A fitted model's guesses for possibly hypothetical materials (not simulated directly).

tetragonal Ca2ZnAs3Pd5Rh in P4/mmm
functional: ML-r²SCAN
highest plasma frequency: 4.11 eV

tetragonal Ba2Ag4SiSn3 in P-4m2
functional: ML-r²SCAN
highest plasma frequency: 4.93 eV

rhombohedral CaLi2Co9 in R-3m
functional: ML-r²SCAN
highest plasma frequency: 4.53 eV

Sc7MoS5 in Cmcm
functional: ML-r²SCAN
highest plasma frequency: 2.55 eV

monoclinic La3ScMg in C2/m
functional: ML-r²SCAN
highest plasma frequency: 2.54 eV

monoclinic TiTaS3 in P2_1/m
functional: ML-r²SCAN
highest plasma frequency: 2.90 eV

hexagonal Sc4InGeN2 in P-6m2
functional: ML-r²SCAN
highest plasma frequency: 4.84 eV

hexagonal Zn8NiGePd in P6_3/mmc
functional: ML-r²SCAN
highest plasma frequency: 6.53 eV

Y4ScMgAl2 in R-3m
functional: ML-r²SCAN
highest plasma frequency: 2.44 eV

tetragonal ZnMg4Ge2 in P4_2/mnm
functional: ML-r²SCAN
highest plasma frequency: 4.31 eV

tetragonal Ca3La6Mg2Si9Pd in P4/mmm
functional: ML-r²SCAN
highest plasma frequency: 2.00 eV

monoclinic Pt8Ge2B in C2/m
functional: ML-r²SCAN
highest plasma frequency: 4.43 eV

tetragonal La4Ru in I4_1/amd
functional: ML-r²SCAN
highest plasma frequency: 2.53 eV

rhombohedral CaCo2Si2 in R-3m
functional: ML-r²SCAN
highest plasma frequency: 4.57 eV

hexagonal Fe5Ge3O in P6_3/mcm
functional: ML-r²SCAN
highest plasma frequency: 2.88 eV

tetragonal LaCoFeGe2 in I-4m2
functional: ML-r²SCAN
highest plasma frequency: 2.39 eV

orthorhombic ordered Sr0.5Ca0.5Zn5 in Pmmm
functional: ML-r²SCAN
highest plasma frequency: 6.59 eV

orthorhombic LaPd2Au in Pmma
functional: ML-r²SCAN
highest plasma frequency: 3.75 eV

Ba2Ti2GeBiPd2 in P-1
functional: ML-r²SCAN
highest plasma frequency: 2.15 eV

monoclinic Ba3CuGa2 in C2/c
functional: ML-r²SCAN
highest plasma frequency: 2.59 eV

rhombohedral NiAuBi2 in R-3m
functional: ML-r²SCAN
highest plasma frequency: 6.44 eV

hexagonal In2Ta3Ti in P6_3/mmc
functional: ML-r²SCAN
highest plasma frequency: 3.17 eV

tetragonal Y2Ni3AgGa4 in P-4m2
functional: ML-r²SCAN
highest plasma frequency: 5.42 eV

Mg2Sn in Pnma
functional: ML-r²SCAN
highest plasma frequency: 3.61 eV

trigonal Sr2LaP2 in P-3m1
functional: ML-r2SCAN+rVV10
highest plasma frequency: 2.20 eV

rhombohedral C6Sn8Si in R-3
functional: ML-r²SCAN
highest plasma frequency: 2.75 eV

tetragonal Ca8MgZn7Ga7Ag9 in P4/nmm
functional: ML-r²SCAN
highest plasma frequency: 5.16 eV

MoCrSi4 in P4/mmm
functional: ML-r²SCAN
highest plasma frequency: 2.03 eV

trigonal Fe3Cu in P3_121
functional: ML-r²SCAN
highest plasma frequency: 5.06 eV

Ti2RuGa3 in R-3m
functional: ML-r²SCAN
highest plasma frequency: 3.74 eV

tetragonal La4Rh3Bi8 in P-4m2
functional: ML-r2SCAN+rVV10
highest plasma frequency: 4.47 eV

MoRu5Ga4 in P4/mmm
functional: ML-r²SCAN
highest plasma frequency: 6.29 eV